Machine-learning estimates, not calculations

{"formula": "4H-SiC", "case": "P on the Si sublattice in the first coordination shell of Bi at a site normally held by Si", "xc": "estimated HSE06", "remark": "shallow levels aren't counted", "ε(+2/0) referenced to the valence band edge [eV]": 1.95}
{"formula": "monoclinic HfO2", "sg": "P21/c", "case": "single Br atom replacing O as a nearest neighbour of Lu substituting for Hf", "xc": "surrogate HSE06", "remark": "shallow levels aren't counted", "thermodynamic -1/-2 level above the valence band [eV]": 5.4}
{"formula": "monoclinic ZrO2", "sg": "P21/c", "case": "nearest-neighbour pair of a single Fe interstitial and Ta occupying one Zr site", "xc": "ML-HSE06", "remark": "shallow levels aren't counted", "thermodynamic +2/+1 level above the valence band [eV]": 3.41}